Estimates, from a fitted model

Each compound, then its ML-estimated hardness [GPa]
Mn2GeC | 3.38
Cs0.05K0.95N3 | 1.23
SbCo8 | 4.06
Mg2CuS3 | 2.33
Mn2.15Ir5B1.94C0.06 | 6.5
La0.96Pr0.04Si2 | 4.62
BaAuAl2 | 3.84
CdSe0.81S0.19 | 0.96
Rb3Mn10Si7 | 5.6
Zr2SAl | 4.48
ZnCoPt | 3.79
LaGe4 [P4/mbm, No. 127] | 2.64
Cr2Nb0.25Mn0.75 | 9.9
Hf2S4Pd2B | 5.0
TbSb2 [P6/mmm, No. 191] | 2.76
ScBr3 | 0.93
Y2HfGeO7 | 11.2
GeV2O7 | 6.5
Ti0.6Mo0.4N | 19.1
La2.42Ho0.58NbO7 | 6.5
Dy3Y2BeAl5O16 | 12.9
Tb4Pb3O12 | 8.3
ErRhO3 | 13.1
Dy2Sc2NiSi4S15 | 3.73